Approximate values from a learned model for possibly hypothetical materials (not calculations)

With ML-r2SCAN meta-GGA, we obtain for TlGe2SbO8 in Cmmm a formation energy of -1.5 eV/atom. With ML-r2SCAN meta-GGA, we obtain for Hf3ZrC2Ga2 in P3m1 a formation energy of -0.8 eV/atom. Calculations on RuMn2Ge in I4 with ML-r2SCAN meta-GGA yield a bulk modulus of 137 GPa. With ML-r2SCAN meta-GGA, we obtain for the (112) surface of Ti4MnCo3 in P4/mmm a surface energy of 2.4 J/m2.